Estimated by a model fitted to DFT

[ML-estimated r²SCAN+rVV10] SnO(001) (P4/nmm) on a Si₃Ge(112) (P4̄m2) [diamond structure (110)] substrate: ideal work of separation = 0.87 J/m2
[ML-estimated r²SCAN+rVV10] RuP₂(010) (Pnnm) on a Sr₃As₄(010) (Fdd2) substrate: ideal work of separation = 1.02 J/m2
[ML-estimated r²SCAN+rVV10] I4/mmm Mn2Au(103) on Im-3m W(100): ideal work of separation = 3.97 J/m2
[ML-estimated r²SCAN+rVV10] PtSn₂(111) (Fm3̄m) on a Sr₃As₄(010) (Fdd2) substrate (remark: this method failed a lab check: work of separation): ideal work of separation = 0.88 J/m2
[ML-estimated r²SCAN+rVV10] TiC(100) (Fm3̄m) on a PtGe₂(110) (Pnnm) substrate: ideal work of separation = 1.87 J/m2
[ML-estimated r²SCAN+rVV10] R-3 Ba2BiSbO6(01-12) on Pnma CaSnO3(010): ideal work of separation = 1.07 J/m2
[ML-estimated r²SCAN+rVV10] Pm-3m NiAl(110) on Pnma NdRhO3(001) (remark: this method failed a lab check: work of separation): ideal work of separation = 2.78 J/m2
[ML-estimated r²SCAN+rVV10] Sr(111) on ZrO2(−111) (baddeleyite structure) (remark: this method failed a lab check: a work of adhesion's change between two substrates): ideal work of separation = 1.01 J/m2
[ML-estimated r²SCAN+rVV10] CdTe(110) (F4̄3m) on a GaSe(0001) (P6₃/mmc) substrate: ideal work of separation = 0.19 J/m2
[ML-estimated r²SCAN+rVV10] Ca(001)–calcite-structured CaCO₃(101̄4) interface (remark: this method failed a lab check: a work of adhesion's change between two substrates): ideal work of separation = 0.85 J/m2
[ML-estimated r²SCAN+rVV10] Mo(110) (Im3̄m) on a CuGaSe₂(101) (I4̄2d) substrate (remark: this method failed a lab check: work of separation): ideal work of separation = 2.41 J/m2
[ML-estimated r²SCAN+rVV10] P63/mmc C(0001) on Pm-3m SrHg(111): ideal work of separation = 0.62 J/m2
[ML-estimated r²SCAN+rVV10] R-3m Cs2O(10-14) on Fm-3m MgO(100): ideal work of separation = 0.58 J/m2
[ML-estimated r²SCAN+rVV10] Rh(001)–Al-terminated 211 MAX-structured Ti₂AlC(0001) interface (remark: this method has passed no lab check, and failed one on pairs that react): ideal work of separation = 5.66 J/m2
[ML-estimated r²SCAN+rVV10] Mo₃Te₄(101̄1) (R3̄) on a HfSi₂(010) (Cmcm) substrate: ideal work of separation = 1.75 J/m2
[ML-estimated r²SCAN+rVV10] Ti₂C(100) (Fd3̄m) on a Ba₃In₂O₆(001) (I4/mmm) substrate (remark: this method failed a lab check: work of separation): ideal work of separation = 2.82 J/m2